Estimates, from a fitted model

Columns: ML-estimated static permittivity; ML-estimated bulk modulus [gigapascals]; ML-estimated heat conductivity [W/(m K)]; ML-estimated average volume per atom [Å^3]; ML-estimated E_g [electronvolts]
F₁₂FeNb₂: 6.8 20.9 1.35 14.1 2.8
Rb3InGe5H2O14: 7.1 48.6 1.69 15.0 4.4
EuMnNbO6: 25.9 154 2.99 12.0 2.5
LaNbNi₂O₆: 20.2 158 2.57 11.6 2.6
Se₂SrZn: 11.9 48.4 1.25 26 2.6
As₄HInO₁₂: 7.5 48.9 4.08 12.8 4.1
MgNi2F6: 4.88 105 6.6 11.0 6.3
CeDySe₃ (#62): 20.5 72 0.94 26 1.1
NiY2O4: 18.9 152 3.62 12.1 3.4
NaO₅SbTe (#14): 10.4 51 2.30 14.2 3.7
NaO₄RbS: 6.2 35.1 1.28 14.9 7.3
LiNdO₃Te (#129): 14.3 72 2.05 15.3 2.9
CoCrGd₂O₆: 17.8 168 2.82 11.4 1.4
AsF₃: 8.4 9.1 1.29 16.5 6.2
As₄BaBi₆O₂₀: 29.1 74 1.38 14.6 3.2
PrAgSe2: 18.5 57 0.91 25 1.6
FeNb₂O₉Sr₃: 35.5 150 1.81 12.8 1.6
H₆S₉Se₂Si₂: 5.7 10.6 1.57 19.3 2.9
Ca4LuGa3O10: 12.2 114 2.91 13.6 5.0
BaK₂O₈W₂: 8.6 38.4 1.49 17.1 4.8
MnSi₂: 39.8 152 10.3 12.2 0.62
Ba3ScNb3S12: 26.5 45.8 0.69 24 1.6
Si₀.₉₅C₀.₀₅: 12.0 102 35.7 19.0 1.0
CoNb₂O₉Sr₃: 31.9 151 1.95 12.8 2.4
Ca₃CoO₉Ta₂: 23.8 159 2.11 12.0 3.0
Y3Hf2Ta3Ti3O22: 24.7 162 1.99 11.8 3.7
Co₂GaO₆Sb: 12.2 186 5.8 10.6 2.5
Br₈Li₁₆OSb₂: 10.2 26.2 1.04 19.9 2.9
AlErO₃: 15.6 211 6.7 10.1 7.9
AuInO₆Sm₂: 16.8 156 2.36 13.6 2.5
Al2H12Ir3S3O12: 6.6 56 2.98 9.5 2.9
Se₆Ta₂Zn: 26.5 38.9 2.40 23 0.55